Properties predicted by machine learning (not first-principles results):

We ran ML-DFT (r2SCAN) on Fe7Ru22Nb7 (No. 15) and found that its cohesive energy of the solid is 6.1 eV/atom.

When Nb2PaNaO8 (No. 164) is calculated with ML-DFT (r2SCAN), the cohesive energy of the solid is 6.6 eV/atom.

We ran ML-r2SCAN+rVV10 on Mg2CdZn2Be3Te8 (P-4) and found that its cohesive energy of the solid is 3.1 eV/atom.

When Ge4RhNi3 (No. 123) is calculated with ML-DFT (r2SCAN), the cohesive energy of the solid is 4.6 eV/atom.

When SrSb2PdO6 (No. 146) is calculated with ML-DFT (r2SCAN), the cohesive energy of the solid is 4.4 eV/atom.

We ran ML-DFT (r2SCAN) on Ti3Ge2C2 (No. 164) and found that its cohesive energy of the solid is 6.0 eV/atom.

When Bi2IrSc6 (No. 189) is calculated with ML-r2SCAN+rVV10, the cohesive energy of the solid is 4.9 eV/atom.

We ran ML-DFT (r2SCAN) on InCuSr (No. 62) and found that its cohesive energy of the solid is 3.0 eV/atom.

When Zn12Ba (No. 147) is calculated with ML-DFT (r2SCAN), the cohesive energy of the solid is 1.7 eV/atom.

We ran ML-DFT (r2SCAN) on ZrMg5Sn2 (No. 70) and found that its cohesive energy of the solid is 2.8 eV/atom.

When Ga3Zn2Ag3 (No. 63) is calculated with ML-DFT (r2SCAN), the cohesive energy of the solid is 2.5 eV/atom.

When Ca6SbP3 (No. 11) is calculated with ML-r2SCAN+rVV10, the cohesive energy of the solid is 3.9 eV/atom.

When Hf2N (No. 164) is calculated with ML-r2SCAN+rVV10, the cohesive energy of the solid is 7.4 eV/atom.

We ran ML-DFT (r2SCAN) on Sr2SiGe3 (P3m1) and found that its cohesive energy of the solid is 3.8 eV/atom.

We ran ML-DFT (r2SCAN) on SrMg6Zn3S10 (Fm-3m) and found that its cohesive energy of the solid is 3.7 eV/atom.

We ran ML-DFT (r2SCAN) on Co5ZnMn2HoBa (No. 160) and found that its cohesive energy of the solid is 3.8 eV/atom.